Approximate values from a learned model (not first-principles results):

| Crystal | Method | Remark | Result |
|---|---|---|---|
| amorphous Ge29O54Te17 | ML-r2SCAN with HSE06's shift | a learned potential made the glass; this method failed a lab check | predicted optical band gap (Tauc) 2.81 eV |
| crystalline Nb₃MoC₄/a-Al₂O₃ interface, with 2 O/nm² at the interface | ML-r²SCAN | a learned potential made the glass | rigid work of separation 2.30 J/m² |